Rough figures, taken from calculations and perturbed at random

monoclinic HfO2 (space group P21/c), Lu on Hf's site next to S on O's site; approximate HSE (remark: the host may rearrange around Lu_Hf–S_O(+5); Lu_Hf–S_O(+5) may not be converged; the host may rearrange around S_O(+6); S_O(+6) may not be converged; a level of Lu_Hf–S_O may be missing); binding energy (positive if they attract) (Lu_Hf(-1) + S_O(+6) → Lu_Hf–S_O(+5)): 1.85 eV